ML-r²SCAN with HSE06 band edges gives TiCr2/c-BN(110) (remark: this method failed a lab check) an electron barrier height of 3.1 eV.

ML-r²SCAN with HSE06 band edges predicts that ScRu/AlGaSb2(110) (remark: this method failed a lab check) has an electron barrier height of 0.4 eV.

ML-r²SCAN with HSE06 band edges gives ScNi5 on F-terminated diamond(001) (remark: this method failed a lab check) an electron barrier height of 0.8 eV.

ML-r²SCAN with HSE06 band edges predicts that Hf3Rh5/BAs(001) (remark: this method failed a lab check) has an electron barrier height of 1.3 eV.

ML-r²SCAN with HSE06 band edges predicts that Au3In/Ge(001) (remark: this method failed a lab check) has an electron barrier height of 0.7 eV.

ML-r²SCAN with HSE06 band edges gives HfRh3 on Cd2SeTe(001) (remark: this method failed a lab check) an electron barrier height of 0.1 eV.

ML-r²SCAN with HSE06 band edges predicts that YSn3/GaN(000-1) (remark: this method failed a lab check) has an electron barrier height of 0.5 eV.

ML-r²SCAN with HSE06 band edges gives ScIr2/ZnTe(110) (remark: this method failed a lab check) an electron barrier height of 0.8 eV.

ML-r²SCAN with HSE06 band edges gives HfMo2 on β-Ga2O3(100) (remark: this method failed a lab check) an electron barrier height of 0.2 eV.

ML-r²SCAN with HSE06 band edges gives LaIr2 on ZnO(000-1) (remark: this method failed a lab check) an electron barrier height of 0.1 eV.

ML-r²SCAN with HSE06 band edges gives La3Se4/Si(110), with interfacial C (remark: this method failed a lab check) an electron barrier height of 0.4 eV.

ML-r²SCAN with HSE06 band edges predicts that AuCu3/GaAs(001) (remark: this method failed a lab check) has an electron barrier height of 0.7 eV.

ML-r²SCAN with HSE06 band edges gives NbN on AlN(0001) (remark: this method failed a lab check) an electron barrier height of 3.2 eV.

ML-r²SCAN with HSE06 band edges predicts that LaZn/InP(001) (remark: this method failed a lab check) has an electron barrier height of 0.0 eV.

ML-r²SCAN with HSE06 band edges predicts that ScP/GaSb(110) (remark: this method failed a lab check) has an electron barrier height of 0.4 eV.

ML-r²SCAN with HSE06 band edges predicts that Fe3Si/Si(001), with interfacial Se (remark: this method failed a lab check) has an electron barrier height of 0.4 eV.

ML-r²SCAN with HSE06 band edges predicts that PdSi/AlN(0001) (remark: this method failed a lab check) has an electron barrier height of 2.7 eV.

ML-r²SCAN with HSE06 band edges gives Er2Pt on β-Ga2O3(010) (remark: this method failed a lab check; 4f levels left out) an electron barrier height of 0.0 eV.

ML-r²SCAN with HSE06 band edges predicts that PtGe/6H-SiC(0001) (remark: this method failed a lab check) has an electron barrier height of 1.5 eV.

ML-r²SCAN with HSE06 band edges gives CuAl/GaN(10-10) (remark: this method failed a lab check) an electron barrier height of 0.9 eV.

ML-r²SCAN with HSE06 band edges predicts that V2C/Si(111) (remark: this method failed a lab check) has an electron barrier height of 0.5 eV.

ML-r²SCAN with HSE06 band edges gives Mo3P/GaN(000-1) (remark: this method failed a lab check) an electron barrier height of 0.8 eV.

ML-r²SCAN with HSE06 band edges predicts that AuSb2/3C-SiC(110) (remark: this method failed a lab check) has an electron barrier height of 0.5 eV.

ML-r²SCAN with HSE06 band edges gives Sc5Si3/BAs(001) (remark: this method failed a lab check) an electron barrier height of 0.9 eV.

ML-r²SCAN with HSE06 band edges gives Nb3Pt/F-terminated diamond(110) (remark: this method failed a lab check) an electron barrier height of 0.7 eV.

ML-r²SCAN with HSE06 band edges predicts that AuPb2 on Ga2AsP(001) (remark: this method failed a lab check) has an electron barrier height of 1.3 eV.

ML-r²SCAN with HSE06 band edges predicts that GdSi/3C-SiC(001) (remark: this method failed a lab check; 4f levels left out) has an electron barrier height of 0.5 eV.

ML-r²SCAN with HSE06 band edges predicts that ZrCu5/AlGaN2(000-1) (remark: this method failed a lab check) has an electron barrier height of 2.0 eV.

ML-r²SCAN with HSE06 band edges gives AuCu/Si(110) (remark: this method failed a lab check) an electron barrier height of 0.7 eV.

ML-r²SCAN with HSE06 band edges predicts that VCoSi/H-terminated diamond(001) (remark: this method failed a lab check) has an electron barrier height of 4.9 eV.

ML-r²SCAN with HSE06 band edges predicts that Co on 4H-SiC(000-1) (remark: this method failed a lab check) has an electron barrier height of 1.4 eV.

ML-r²SCAN with HSE06 band edges predicts that LaS on AlGaN2(000-1) (remark: this method failed a lab check) has an electron barrier height of 2.3 eV.